| formula | space group | method | predicted band gap E_g [eV] |
|---|---|---|---|
| ordered CdTe₀.₈S₀.₂ | R3m | ML-HSE06+D3 | 1.13 |